Estimated by a model fitted to DFT

With ML-predicted r2SCAN, we obtain for In in interstitial configuration [+3] in SiC (4H) a migration barrier of 2.14 eV.